Machine-learning estimates, not calculations

{"formula": "cubic Si (110) covered by hexagonal NbB2 (10-11)", "xc": "ML-estimated r²SCAN+rVV10", "remark": "this method failed a lab check: work of separation", "interface separation energy [J m-2]": 2.4}
{"formula": "TiO2 (100) (P4_2/mnm) covered by orthorhombic Cu3Sn (001)", "xc": "ML-estimated r²SCAN+rVV10", "remark": "this method failed a lab check: work of separation", "interface separation energy [J m-2]": 0.43}
{"formula": "Pd (111) on a HfN (110) (rock salt structure) substrate", "xc": "ML-estimated r²SCAN+rVV10", "remark": "this method has passed no lab check, and failed one on pairs that react", "work of interfacial separation per unit area [J m-2]": 4.21}
{"formula": "cubic LaCd (100) covered by α-Ti3SiC2 (0001)", "xc": "ML-estimated r²SCAN+rVV10", "interface separation energy [J m-2]": 3.21}
{"formula": "Im-3m Cr(100) on I-42d CuBSe2(110)", "xc": "ML-estimated r²SCAN+rVV10", "remark": "this method failed a lab check: work of separation", "interface separation energy [J m-2]": 2.54}
{"formula": "cubic AlP (110) covered by TiSi2 (021) (Cmcm)", "xc": "ML-estimated r²SCAN+rVV10", "remark": "this method failed a lab check: work of separation", "interface separation energy [J m-2]": 1.39}
{"formula": "P63/mcm Y5Ge3(0001) on Im-3m V(110)", "xc": "ML-estimated r²SCAN+rVV10", "interface separation energy [J m-2]": 2.96}
{"formula": "Ag (001) on an AlN (10−10) (wurtzite structure) substrate", "xc": "ML-estimated r²SCAN+rVV10", "remark": "this method failed its lab check", "work of interfacial separation per unit area [J m-2]": 1.5}
{"formula": "Ibam Ba2ZnBi2(010) on R-3m BaGeF6(01-12)", "xc": "ML-estimated r²SCAN+rVV10", "interface separation energy [J m-2]": 0.63}
{"formula": "tetragonal Ga2AsP (112) [zincblende (110)] covered by orthorhombic LaRhO3 (100)", "xc": "ML-estimated r²SCAN+rVV10", "interface separation energy [J m-2]": 1.93}
{"formula": "Ce (001) on a Si-terminated Mo5Si3 (110) (W5Si3 structure) substrate", "xc": "ML-estimated r²SCAN+rVV10", "remark": "this method has passed no lab check, and failed one on pairs that react", "work of interfacial separation per unit area [J m-2]": 2.97}
{"formula": "trigonal CaI2 (0001) covered by rhombohedral Al4C3 (0001)", "xc": "ML-estimated r²SCAN+rVV10", "interface separation energy [J m-2]": 0.24}
{"formula": "orthorhombic SrSnO3 (010) covered by tetragonal PbTiO3 (100)", "xc": "ML-estimated r²SCAN+rVV10", "interface separation energy [J m-2]": 2.96}
{"formula": "cubic PrH2 (111) covered by rutile-type RuO2 (100)", "xc": "ML-estimated r²SCAN+rVV10", "interface separation energy [J m-2]": 3.62}
{"formula": "cubic K2O (110) covered by orthorhombic CaSO4 (100)", "xc": "ML-estimated r²SCAN+rVV10", "interface separation energy [J m-2]": 0.78}
{"formula": "P63/mmc MoTe2(0001) on F-43m ZnTe(110)", "xc": "ML-estimated r²SCAN+rVV10", "interface separation energy [J m-2]": 0.23}
{"formula": "orthorhombic Rb2Se3 (110) covered by body-centered cubic Nb (111)", "xc": "ML-estimated r²SCAN+rVV10", "remark": "this method failed a lab check: work of separation", "interface separation energy [J m-2]": 2.87}
{"formula": "cubic BaZrO3 (110) covered by rhombohedral B (11-20)", "xc": "ML-estimated r²SCAN+rVV10", "interface separation energy [J m-2]": 1.72}
{"formula": "H-phase Ti2AlN (0001) covered by face-centered cubic Pd (110)", "xc": "ML-estimated r²SCAN+rVV10", "interface separation energy [J m-2]": 5.34}
{"formula": "Cu (001) on a MgF2 (101) (rutile structure) substrate", "xc": "ML-estimated r²SCAN+rVV10", "remark": "this method failed a lab check: a work of adhesion's change between two substrates", "work of interfacial separation per unit area [J m-2]": 0.49}
{"formula": "rhombohedral RbLaS2 (0001) covered by trigonal CaMg2As2 (0001)", "xc": "ML-estimated r²SCAN+rVV10", "interface separation energy [J m-2]": 0.28}
{"formula": "body-centered cubic V (110) covered by tetragonal InBi (102)", "xc": "ML-estimated r²SCAN+rVV10", "interface separation energy [J m-2]": 2.45}
{"formula": "cubic HoTe (100) covered by orthorhombic CaAg (111)", "xc": "ML-estimated r²SCAN+rVV10", "interface separation energy [J m-2]": 1.08}
{"formula": "orthorhombic Mo2C (111) covered by rock-salt NbN (100)", "xc": "ML-estimated r²SCAN+rVV10", "interface separation energy [J m-2]": 3.23}
{"formula": "P63/mcm Hf5Si3(10-10) on I4/mmm Y2BiO2(001)", "xc": "ML-estimated r²SCAN+rVV10", "interface separation energy [J m-2]": 2.66}
{"formula": "cubic TbHg (110) covered by cubic Laves phase YRh2 (111)", "xc": "ML-estimated r²SCAN+rVV10", "interface separation energy [J m-2]": 2.97}
{"formula": "β-Co (110) covered by cubic SrHg (110)", "xc": "ML-estimated r²SCAN+rVV10", "interface separation energy [J m-2]": 2.17}
{"formula": "P6/mmm TiB2(10-11) on P-3m1 SrMg2Bi2(0001)", "xc": "ML-estimated r²SCAN+rVV10", "remark": "this method failed a lab check: work of separation", "interface separation energy [J m-2]": 1.49}
{"formula": "tetragonal Ca4As2O (101) covered by NaCl-type LiI (100)", "xc": "ML-estimated r²SCAN+rVV10", "interface separation energy [J m-2]": 0.7}
{"formula": "orthorhombic CuTe (001) covered by tetragonal Nb5Si3 (100)", "xc": "ML-estimated r²SCAN+rVV10", "interface separation energy [J m-2]": 1.86}
{"formula": "Pm-3n Nb3Sn(110) on P-3m1 MgBe2N2(0001)", "xc": "ML-estimated r²SCAN+rVV10", "remark": "this method failed a lab check: work of separation", "interface separation energy [J m-2]": 1.87}
{"formula": "face-centered cubic Au (111) covered by cubic ThN (111)", "xc": "ML-estimated r²SCAN+rVV10", "interface separation energy [J m-2]": 3.48}